LaPdAsO in P4/nmm was studied in ML-hybrid DFT (HSE06), where its estimated band gap equals 0.00 eV.
Within ML-hybrid DFT (HSE06), (NOF2)(BF4) in P1 is found to have an estimated band gap of 5.17 eV.
Mg12In8Si15Pd5 in Pn-3m was studied in ML-hybrid DFT (HSE06), where its estimated band gap equals 0.00 eV.
WV2O8 in Cmm2 was studied in ML-hybrid DFT (HSE06), where its estimated band gap equals 2.26 eV.
Within ML-G0W0 with spin-orbit coupling, Sr2GeSe4 in P2_1/m is found to have an estimated band gap of 2.82 eV.
Within ML-hybrid DFT (HSE06), UMn2ZnO6 in Cc is found to have an estimated band gap of 2.34 eV.
Within ML-hybrid DFT (HSE06), Fe2MnCa3O6 in R3 is found to have an estimated band gap of 2.81 eV.
Sr2Ca6AsP3I3Br in I4/mmm was studied in ML-DD-r²SCANH with spin-orbit coupling, where its estimated band gap equals 2.39 eV.
Rb3Ra3Na4Sb5 in Immm was studied in ML-hybrid DFT (HSE06), where its estimated band gap equals 0.87 eV.
Within ML-hybrid DFT (HSE06), Sn5Se9 in R-3m is found to have an estimated band gap of 0.00 eV.
Bi7GdAg8K8Cl40 in P-1 was studied in ML-HSEsol, where its estimated band gap equals 3.74 eV.
Within ML-hybrid DFT (HSE06), MoZrO5 in P4/nmm is found to have an estimated band gap of 3.33 eV.
Within ML-hybrid DFT (HSE06), Ce4O4S3 in Pbam is found to have an estimated band gap of 0.27 eV.
Pr12N7F2 in C2/m was studied in ML-hybrid DFT (HSE06) (remark: 4f levels left out), where its estimated band gap equals 0.00 eV.
Mg2ZrSi2 in P4/nmm was studied in ML-hybrid DFT (HSE06), where its estimated band gap equals 0.00 eV.
Within ML-hybrid DFT (HSE06), Sn2InCuTi2Hf3 in P-1 is found to have an estimated band gap of 0.00 eV.